In place of calculations or measurements, all entries below give a machine-learned model's estimate of what the named method would yield. Some random noise has been added.

Result for Al3Sc(111) deposited over N at a coverage of 0.70 ML on FeB-type TiSi(001) (remark: this method has passed no lab check, and failed one on pairs that react), estimated r2SCAN+rVV10 level, interfacial work of separation: 1.5 J/m^2.
The estimated r2SCAN segregation energy per dopant atom for a substitutional Sb atom at the interface that Si(001) forms with Ti2Ga3 (relaxed from COD 1522704) (remark: an idealized interface) is about -0.3 eV.
Our estimated r2SCAN estimate of the segregation energy for the TiSi/SiGe(110) heterointerface hosting Bi on a host lattice site (remark: an idealized interface) is -1.8 eV.
Here the segregation energy per dopant atom for the Na/Ge(110) interface with the Be-on-Ge substitution (remark: an idealized interface) is given by estimated r2SCAN as -0.8 eV.
What does estimated r2SCAN+rVV10 give for the relaxed film-substrate work of separation of an overlayer of Cu(001) on MnP-type NiSi(011) with a sheet density of 1.2e15 Zr atoms per cm² at the buried interface (remark: this method has passed no lab check, and failed one on pairs that react)? 3.7 J/m^2.
For reference, the estimated r2SCAN segregation energy (energy change on moving the dopant from inside the semiconductor to its most stable interface site) for an interstitial Au atom placed at the Mo3Si-on-Si(110) interface (remark: an idealized interface) is -2.5 eV.
With exchange and correlation described by estimated r2SCAN, the bulk-to-interface segregation energy for the Pt_i defect placed at the Ru-on-Si(111) interface (remark: an idealized interface) is -1.7 eV.
What does estimated HSE06 give for the pairing energy (neutral defects, energy cost of separating the pair) of the vacancy-Pd pair (V_{Ge}–Pd_{i}) in germanium (Ge)? about 3.1 eV.
In estimated r2SCAN, the segregation energy (best interface site versus semiconductor bulk, negative values favour pile-up) associated with the Hf5Ge3/Si(110) heterointerface hosting B at an interstitial site (remark: an idealized interface) is -4.0 eV.
Density functional theory with estimated r2SCAN puts the relaxed work of separation for In(101) on TaN-ended ε-Fe2N-type Ta2N(-12-11) with 0.45 ML of C trapped beneath the film (remark: not checked against measurements) at 0.4 J/m^2.
We consider a F–S defect pair (F_O–S_i) in θ-Al2O3 (No. 12), for which the estimated HSE06 pair binding energy for neutral defects (energy cost of separating the pair) is 2.9 eV.
We consider an interstitial B atom at the interface of Si(001) with an overlayer of a-Al0.6Si0.4O1.7 (remark: an idealized interface; a learned potential made the glass), for which the estimated r2SCAN segregation energy (final minus initial energy as the dopant leaves the semiconductor interior for the best interface site) is -1.8 eV.
Property: binding energy of the complex (neutral defects, energy released on pairing); system: the zinc–zirconium complex (Zn_In–Zr_In) in InP; estimated HSE06 value: 1.63 eV.
The value we adopt for the estimated r2SCAN best-site segregation energy of La2Ni3 on Si(001) with a single Zr interstitial at the interface (remark: an idealized interface) is about -1.92 eV.
Within the estimated r2SCAN approximation, the best-site segregation energy for Te on the Si sublattice at the Si(110) face beneath a layer of IrO2 (rutile type) (remark: an idealized interface) takes the value about -4.2 eV.
